# Surrogate-model predictions for known or invented materials

Calculations on HfO₃ in P2₁/m (300 K) with ML-r2SCAN+rVV10 yield an isotope-pure lattice thermal conductivity (LTC) of 14.7 W m⁻¹ K⁻¹.
With ML-DFT (r2SCAN), we obtain for GaCo₂GePd₂ in C2/m a bare plasma frequency ω_pl of 4.03 eV.
With ML-r2SCAN+rVV10 with HSE06 band edges, we obtain for rock-salt CdO(100)/trigonal Ge₂Sb₂Te₅(0001) a valence band lineup (CdO measured from Ge₂Sb₂Te₅) of -0.85 eV.
Calculations on cubic AgBr(100)/monoclinic As₂Te₃(001) with ML-r2SCAN+rVV10 with HSE06 band edges yield a valence band lineup (AgBr measured from As₂Te₃) of -0.51 eV.
Calculations on orthorhombic GeS(100)/β-Ba₂TiO₄(101̄) with ML-r2SCAN+rVV10 with HSE06 band edges yield a valence band lineup (GeS measured from Ba₂TiO₄) of 2.61 eV.
With ML-r2SCAN with HSE06 band edges, we obtain for P replacing S (PS) in zinc sulphide in P6₃mc (remark: further charges may be stable) a (0/-) thermodynamic transition level above the valence band edge of 0.93 eV.
With ML-DFT (r2SCAN), we obtain for a (110)-oriented surface of Ni₂Rh₃Pt in C2/m a r²SCAN adsorption energy of H₂O of -0.55 eV.
With an ML model of the study of a defect (r2SCAN+rVV10, against HSE06's band edges), we obtain for Mg replacing Al (MgAl) in Mn₆Al₃Ag₃Te₄S₈ in Cc (remark: further charges may be stable) a mid-gap defect formation energy in the most favourable chemical-potential limit of 0.39 eV.